Task: estimate the ML-r²SCAN+U+rVV10 result for K<sub>2</sub>InNpBr<sub>6</sub> [P2<sub>1</sub>/c].
Answer: cell volume per atom 36.8 Å3/atom